ML estimates for possibly hypothetical materials.

SrIn2O4 (space group Pnma), F on O's site; ML-hybrid DFT (HSE06) (remark: further charges may be stable); (+/0) donor level above the valence band: 3.49 eV
C2S (space group P4_122), V_{O}; ML-hybrid DFT (HSE06) (remark: further charges may be stable); (+/0) donor level above the valence band: 4.03 eV
ordered Si5.25Sn1.75P (space group R32), N_{P}; ML-hybrid DFT (HSE06) (remark: further charges may be stable); (+/0) donor level above the valence band: 0.01 eV
MgSb2Se2S2 (space group P6_3mc), Sb_{S}; ML-r2SCAN with HSE06 band edges (remark: further charges may be stable); (+/0) donor level above the valence band: 0.31 eV
ordered CrSe1.5S4.5 (space group C2), V_{S}; ML-DD-RSH-CAM (remark: further charges may be stable); (+/0) donor level above the valence band: 0.33 eV
Be4B16W3N22 (space group C2/c), V_{N}; ML-hybrid DFT (HSE06) (remark: further charges may be stable); (+/0) donor level above the valence band: 1.32 eV
antimony(III) selenide (space group C2/m), Se_{Sb}; ML-r2SCAN+rVV10 with HSE06 band edges (remark: further charges may be stable); (+/0) donor level above the valence band: 0.30 eV
ordered ZnTe0.25S0.75 (space group P-43m), S_{Zn}; ML-r2SCAN+rVV10 with HSE06 band edges (remark: further charges may be stable); (+/0) donor level above the valence band: 0.34 eV
ZnAlON (space group Pmc2_1), Co_{Zn}; ML-r2SCAN with HSE06 band edges (remark: further charges may be stable); (+/0) donor level above the valence band: 1.08 eV
Na3SbO3 (space group I-43m), Cl_{O}; ML-hybrid DFT (HSE06) (remark: further charges may be stable); (+/0) donor level above the valence band: 2.03 eV
Cd2SnSiAs4 (space group I-4), Sb_{Sn}; ML-r2SCAN+rVV10 with HSE06 band edges (remark: further charges may be stable); (+/0) donor level above the valence band: 0.89 eV
cadmium tantalum oxide (Cd4Ta2O9) (space group P6_3/m), Cl_{O}; ML-r2SCAN with HSE06 band edges (remark: further charges may be stable); (+/0) donor level above the valence band: 3.85 eV
ScPtSb (space group F-43m), Mo on Sb's site; ML-DD-RSH-CAM (remark: further charges may be stable); (+/0) donor level above the valence band: 0.01 eV
SrGe2F6 (space group P-1), Pm on Sr's site; ML-r2SCAN+rVV10 with HSE06 band edges (remark: further charges may be stable; 4f levels left out); (+/0) donor level above the valence band: 3.60 eV
Mg3Al14Zn3CdS28 (space group P63mc), Dy on Cd's site; ML-DD-RSH-CAM (remark: further charges may be stable; 4f levels left out); (+/0) donor level above the valence band: 3.44 eV
CaNi2O4 (space group I41/a), Cl on O's site; ML-hybrid DFT (HSE06) (remark: further charges may be stable); (+/0) donor level above the valence band: 1.18 eV
ordered Ga0.25Al0.75Sb (space group P-43m), Rh_{Al}; ML-hybrid DFT (HSE06) (remark: further charges may be stable); (+/0) donor level above the valence band: 0.20 eV
strontium monoselenide (space group Fm-3m), Pd_{Se}; ML-hybrid DFT (HSE06) (remark: further charges may be stable); (+/0) donor level above the valence band: 0.94 eV
tricalcium tungstate (space group R-3), Pm_{Ca}; ML-r2SCAN with HSE06 band edges (remark: further charges may be stable; 4f levels left out); (+/0) donor level above the valence band: 3.86 eV
silver magnesium vanadium oxide (AgMgVO4) (space group Pnma), Al_{Mg}; ML-DD-RSH-CAM (remark: further charges may be stable); (+/0) donor level above the valence band: 3.06 eV
ordered ZnSe0.25S0.75 (space group P-43m), Fe_{Zn}; ML-r2SCAN with HSE06 band edges (remark: further charges may be stable); (+/0) donor level above the valence band: 0.84 eV
lanthanum zinc gallium sulfide (La3ZnGaS7) (space group P6_3), Pt_{La}; ML-r2SCAN with HSE06 band edges (remark: further charges may be stable); (+/0) donor level above the valence band: 0.72 eV
platinum titanium sulfide (PtTiS4) (space group P3m1), H_{i}; ML-hybrid DFT (HSE06) (remark: further charges may be stable); (+/0) donor level above the valence band: 0.94 eV
Sr3Ga3SbSi2O14 (space group P321), Al_{Si}; ML-r2SCAN with HSE06 band edges (remark: further charges may be stable); (+/0) donor level above the valence band: 0.68 eV